Estimated by a model fitted to DFT

We ran surrogate r2SCAN+rVV10 on Pnma CaH2(001) on I41/amd GdVO4(110) and found that its work of interfacial separation is 0.81 J/m².